AlAs1−xPx (x = 0.5)/GaAs heterojunction on In0.125Ga0.875As(001)
functional: ML-HSE06 with spin–orbit coupling
predicted band gap Eg of AlAs0.5P0.5: 1.81 eV